ML estimates for possibly hypothetical materials

Calculations on a-Al0.7Si0.23Sc0.07Ox with ML-r2SCAN (remark: a learned potential made the glass) yield an estimated gap with tail states of 4.33 eV. With ML-r²SCAN+rVV10, we obtain for 1L ZrSe3 in contact with RuAl(110) a unrelaxed work of separation of 2.38 J/m². Calculations on AlTi on amorphous SiO2 with ML-r2SCAN (remark: a learned potential made the glass; this method failed a lab check) yield an effective work function of 4.00 eV. Calculations on orthorhombic In2BaSe4(110) surface in Cccm with ML-r²SCAN+rVV10 yield a surface energy of 0.45 J/m². With ML-r2SCAN, we obtain for orthorhombic Ga3PtLi(001) surface in Cmcm a surface energy of 0.97 J/m². Calculations on tetragonal GaAg2BS4 in I-4 with ML-HSE06 yield an electronic permittivity of 6.16. Calculations on In(Al) in tetragonal ordered In0.25Al0.75As in P-42m (in the growth that favours it most) with ML-r²SCAN+rVV10 with HSE06 band edges (remark: further charges may be stable) yield a formation energy with Fermi level in mid gap of 0.01 eV. Calculations on monoclinic La2GeSe in C2 with ML-r2SCAN yield a mean linear thermal expansion at 300 K of 10.8 ppm/K. Calculations on a-Te0.8Ge0.11As0.09 with ML-r²SCAN+D3 (remark: a learned potential made the glass) yield a formation energy of 0.10 eV/atom. With ML-r2SCAN, we obtain for tetragonal Mg3AsN in I4/m an energy of formation of -0.85 eV per atom. Calculations on trigonal Lu2Rb2Sb2O9(10-12) surface in P-3c1 with ML-r2SCAN yield an ionization potential of 4.94 eV. Calculations on La5Si3 on 4H-SiC(0001) with ML-r²SCAN with HSE06 band edges (remark: this method failed a lab check) yield an electron barrier of 1.06 eV. Calculations on orthorhombic Mn3Ca4O10 in Pbca with ML-r²SCAN+U yield a mean electron mass of 0.67 electron masses. With ML-HSE06+D3, we obtain for orthorhombic InI2Br in Cmcm an energy of formation of -0.69 eV per atom. Calculations on substitutional Tb on the Ag site in tetragonal AgIn5S8 in P-42m (in the growth regime where the defect forms most readily) with ML-r²SCAN+rVV10 with HSE06 band edges (remark: further charges may be stable) yield a formation energy with Fermi level in mid gap of 0.76 eV. Calculations on amorphous Si63B34Ti3 oxide with ML-r²SCAN+rVV10 (remark: a learned potential made the glass) yield a density of 2.11 g/cm³.